Calculated results with some random noise added

Crystal	System	Theory	Remark	Result
alpha-Al2O3	C-on-Al substitution adjacent to the N_O substitutional defect	approximate HSE06	-	ε(0/-2) − E_V 5.77 eV
monoclinic HfO2	Ca on Hf's site next to Lu on Hf's site	approximate HSE06	the host may rearrange around Ca_Hf–Lu_Hf(+2); the host may rearrange around Ca_Hf–Lu_Hf(+1)	location of ε(+2/+1) above the valence band edge 0.66 eV